Output of a DFT surrogate for real and hypothetical materials (not first-principles results)

Calculations on Ca₆Si₂BiSe₃ (C2/m, no. 12) with ML-r2SCAN+rVV10 yield an Im ε_inter at ħω = 3 eV of 6.71. With ML-r2SCAN+rVV10, we obtain for Cu3WSe5 (P-1) an Im ε_inter at ħω = 3 eV of 7.10. With ML-r2SCAN meta-GGA, we obtain for MgIrYGe₂ (I-4m2, no. 119) an Im ε_inter at ħω = 3 eV of 12.9. With ML-r2SCAN+rVV10, we obtain for BeMoTeS3 (P3m1) an Im ε_inter at ħω = 3 eV of 9.2. With ML-r2SCAN meta-GGA, we obtain for RhRu₃Co₂ (P4/mmm, no. 123) an Im ε_inter at ħω = 3 eV of 20.5. Calculations on Zn₂Ni₉W (P4/mmm, no. 123) with ML-r2SCAN meta-GGA yield an Im ε_inter at ħω = 3 eV of 14.9. Calculations on SrIr3As (P4mm) with ML-r2SCAN meta-GGA yield an Im ε_inter at ħω = 3 eV of 13.3. Calculations on ZnAg₃Mg₄ (R-3m, no. 166) with ML-r2SCAN meta-GGA yield an Im ε_inter at ħω = 3 eV of 4.16. With ML-r2SCAN+rVV10, we obtain for Pd₂TeSe₆ (P-31m, no. 162) an Im ε_inter at ħω = 3 eV of 12.9. Calculations on Au₃Pt₄Fe₃Zn₈Ba₃ (Cm, no. 8) with ML-r2SCAN meta-GGA yield an Im ε_inter at ħω = 3 eV of 10.2. Calculations on CdMgCa₂As₄ (I-4m2, no. 119) with ML-r2SCAN+rVV10 yield an Im ε_inter at ħω = 3 eV of 8.2. Calculations on Sr6RuNiPt2 (R3) with ML-r2SCAN meta-GGA yield an Im ε_inter at ħω = 3 eV of 7.44. Calculations on BaAu₂Ho₅ (I4/mcm, no. 140) with ML-r2SCAN meta-GGA yield an Im ε_inter at ħω = 3 eV of 6.49. With ML-r2SCAN meta-GGA, we obtain for Zr2CuB2 (Cmmm) an Im ε_inter at ħω = 3 eV of 13.3. With ML-r2SCAN meta-GGA, we obtain for Sn₂PtSc₆ (P-62m, no. 189) an Im ε_inter at ħω = 3 eV of 11.0. Calculations on Al₃Au₂Ag (Pmc2₁, no. 26) with ML-r2SCAN meta-GGA yield an Im ε_inter at ħω = 3 eV of 15.4.